Rough figures, taken from calculations and perturbed at random.

In the case of a titanium–germanium defect pair (TiZr–GeZr) in monoclinic ZrO2 (P21/c), the binding energy (positive if they attract) (between neutral defects) from approximate HSE06 is about 0.3 eV.
The short answer is that the approximate HSE06 binding energy (positive if they attract) (between neutral defects) for a tin–nitrogen defect pair (SnIn–NP) in zinc-blende InP is about 0.53 eV.
Checked the approximate HSE06 binding energy (positive if they attract) (between neutral defects) for a hydrogen–antimony defect pair (H_i–Sb_Ge) in diamond-cubic Ge and got about 1.05 eV.
For an oxygen divacancy (VO–VO) in α-SnO, approximate HSE06 gives the binding energy (positive if they attract) (between neutral defects) as about 0.8 eV.
Note on an oxygen–chlorine defect pair (OSe–ClSe) in 2H-WSe2: binding energy (positive if they attract) (between neutral defects) with approximate HSE06 is about 0.4 eV.
Checked the approximate HSE06 binding energy (positive if they attract) (between neutral defects) for a chlorine–silver defect pair (ClS–AgZn) in zinc-blende ZnS and got 3.56 eV.
Result for C on Si's site next to P on Ge's site in zinc-blende SiGe (F-43m, an ordered alloy) (remark: C_Si–P_Ge(0) can rearrange into a lower defect; C_Si(0) can rearrange into a lower defect), approximate HSE06 level, binding energy (positive if they attract) (between neutral defects): 1.16 eV.
Here the binding energy (positive if they attract) (between neutral defects) for a vacancy–carbon defect pair (VSi–CSi) in 4H-SiC (remark: C_Si–v_Si can rearrange into a lower defect; v_Si can rearrange into a lower defect) is given by approximate HSE06 as 0.2 eV.
The binding energy (positive if they attract) (between neutral defects) obtained with approximate HSE06 for La on Zr's site next to Sr on Zr's site in monoclinic ZrO2 (P21/c) (remark: the host may rearrange around La_Zr–Sr_Zr(0); the host may rearrange around Sr_Zr(0)) is about 0.82 eV.
Density functional theory with approximate HSE06 puts the binding energy (positive if they attract) (between neutral defects) for a hafnium–aluminum defect pair (HfIn–AlIn) in bixbyite In2O3 at about 0.0 eV.
Estimated binding energy (positive if they attract) (between neutral defects) for O on As's site next to Se on As's site in zinc-blende GaAs (F-43m) (remark: the host may rearrange around O_As–Se_As(0)) (approximate HSE06): about 1.06 eV.
The approximate HSE06 result for the binding energy (positive if they attract) (between neutral defects) of a nitrogen–arsenic defect pair (NC–AsC) in diamond (C) is 3.5 eV.
Checked the approximate HSE06 binding energy (positive if they attract) (between neutral defects) for a silicon–oxygen defect pair (SiAs–OAs) in zinc-blende GaAs (F-43m) and got about 1.70 eV.
In this work, the binding energy (positive if they attract) (between neutral defects) for a tin–fluorine defect pair (SnGa–FO) in InGaZnO4 (P2/m, modeled as an ordered alloy) at the approximate HSE06 level is -0.29 eV.
The approximate HSE06 binding energy (positive if they attract) (between neutral defects) for As on N's site next to S on N's site in wurtzite GaN (P63mc) is about -0.34 eV.
In this work, the binding energy (positive if they attract) (between neutral defects) for a vacancy–titanium defect pair (VO–TiMg) in periclase (MgO) at the approximate HSE06 level is 1.05 eV.
Using approximate HSE06, we find that the binding energy (positive if they attract) (between neutral defects) for Ba on Hf's site next to Sr on Hf's site in monoclinic HfO2 (P21/c) (remark: the host may rearrange around Ba_Hf–Sr_Hf(0); the host may rearrange around Ba_Hf(0); the host may rearrange around Sr_Hf(0)) is about 1.75 eV.
